Compound	Space group	Functional	CBM effective mass [m₀]
sodium tin bromide	#151	ML-r2SCAN+rVV10	0.7
Cs3BRu2O6	#55	ML-DFT-r2SCAN	9
Ca3Pb(SiO3)4	#155	ML-DFT-r2SCAN	1.5
Mn2BiAu3Br12	#137	ML-r2SCAN+rVV10	1.0
CaAg2SiF8	#10	ML-DFT-r2SCAN	0.6
V3H15C7Se2N7O	#2	ML-r2SCAN+rVV10	15
K2LiAlCl6	#225	ML-DFT-r2SCAN	0.5
Na2Ag(OH)6·2H2O	#14	ML-r2SCAN+rVV10	11
beryllium bromide	#137	ML-r2SCAN+rVV10	0.5
Sr4NiMo4O13	#2	ML-r2SCAN+U+rVV10	2.7
Rb6ScSn2Br4O5	#15	ML-r2SCAN+rVV10	4
RbSnI3	Pm-3m	ML-r2SCAN+rVV10	0.18